Surrogate-model predictions for materials that may not exist

Compound  Space group  Case  Method  Remark  Result
monoclinic ordered GeSe0.2S0.8  No. 8  (31-3) face  an ML model of the study of adsorption in HSE06 (starting from r2SCAN's structures)  -  H adsorption energy (HSE06) 0.7 eV
gallium-aluminum-tellurium-selenium glass (26 at.% Ga, 23 at.% Al, 34 at.% Te and 17 at.% Se)  -  -  ML-r2SCAN with HSE06's shift  a learned potential made the glass; this method failed a lab check  predicted optical band gap Eg from the Tauc plot 1.5 eV
rhombohedral Ag2SeO3  No. 160  -  ML-DFT-r2SCAN  -  predicted energy band gap 1.9 eV
triclinic C5H7FeI2N3O3  No. 2  -  ML-DFT-HSE06  -  predicted energy band gap 2.5 eV
cubic RbI (110)/marcasite-type OsSb2 (110) interface  -  -  ML-r2SCAN+rVV10 with HSE06 band edges  -  valence-band edge of RbI above that of OsSb2 -1.6 eV
Mg3Hf/a-Al2O3 stack, with 7 interfacial O atoms per nm²  -  -  ML-DFT-r2SCAN  a learned potential made the glass; this method failed a lab check  EWF 3.2 eV
Zn2Al2SeS4  P-3m1  interstitial Pd  an ML model of the study of a defect (r2SCAN+rVV10, against HSE06's band edges)  further charges may be stable  ΔEf of the defect at midgap under optimal growth conditions for its formation 1.2 eV
NiAl(110) on SiC(11−20) (4H structure)  -  -  ML-r2SCAN+rVV10  this method failed a lab check  work of separation 2.5 J m⁻²
orthorhombic ScAlN2 (110) [wurtzite (10-10)]/trigonal SiO2 (10-10)  -  -  ML-r2SCAN+rVV10  this method failed a lab check  work of separation 3.2 J m⁻²
tetragonal Ni2Pd9Zn  No. 123  (111) face  ML-DFT-r2SCAN  -  WF 4.8 eV
zircon-type ZrSiO4 (100)/α-GaF3 (01-12) interface, lattice match 2  -  -  ML-r2SCAN+rVV10 with HSE06 band edges  -  valence-band edge of ZrSiO4 above that of GaF3 2.3 eV
WIr on CdSe(000-1)  -  -  ML-DFT-r2SCAN  -  γ_int 1.4 J m⁻²
rhombohedral Ba3SrRhO6  No. 167  (0001) face, from the bulk band edges  ML-DFT-r2SCAN  -  ionisation energy 2.3 eV
hexagonal Tb12CoPd2Se12  No. 194  -  ML-DFT-r2SCAN  -  formation energy per atom -1.9 eV/atom
orthorhombic PS(SH)  No. 31  -  ML-DFT-HSE06  -  predicted energy band gap 3.2 eV
amorphous Sr oxide  -  -  ML-r2SCAN+rVV10  a learned potential made the glass  density (d) 4.4 g/cc
rhombohedral ScAlAs2  No. 160  arsenic vacancy (V_As)  ML-DD-RSH-CAM  further charges may be stable  acceptor ionization energy (0/-1) 1.2 eV
orthorhombic Zr4AgBi3  No. 63  -  ML-r2SCAN+rVV10  -  formation energy per atom -0.4 eV/atom
rhombohedral Cs4CeAc3S8  No. 166  -  ML-r2SCAN+rVV10  without LO-TO splitting  ω_max(Γ) 250 cm⁻¹
WIr3 on Ge(001)  -  -  ML-DFT-r2SCAN  -  γ_int 1.1 J m⁻²
Mo2Ni3Ir3  Pm  -  ML-DFT-r2SCAN  -  plasma energy 3.2 eV
ZnSe (001)–NbPd3 interface  -  -  ML-r2SCAN with HSE06 band edges  this method failed a lab check  electron barrier height 1.2 eV
cubic Ba2TiO4  No. 227  -  ML-DFT-r2SCAN  without LO-TO splitting  ω_max(Γ) 764 cm⁻¹
germanium-arsenic-tellurium glass (45 at.% Ge, 4 at.% As and 51 at.% Te)  -  -  ML-r2SCAN+rVV10  a learned potential made the glass  density (d) 5.5 g/cc